Surrogate-model predictions

{"compound": "monoclinic hafnium dioxide", "system": "Ta_Hf–Cr_i", "method": "surrogate HSE06 hybrid DFT", "association energy for neutral pair from neutral constituents (> 0 is attractive) [eV]": 0.56}
{"compound": "3C-SiC", "space_group": "F-43m", "system": "Al on Si's site next to interstitial Mn", "method": "ML-HSE06 hybrid DFT", "association energy for neutral pair from neutral constituents (> 0 is attractive) [eV]": 2.35}
{"compound": "monoclinic zirconium oxide", "space_group": "P21/c", "system": "Na_Zr–Ta_Zr", "method": "estimated HSE06 hybrid DFT", "association energy for (Na_Zr–Ta_Zr)^{••} from Na_Zr^{•} + Ta_Zr^{•} (> 0 is attractive) [eV]": -0.03}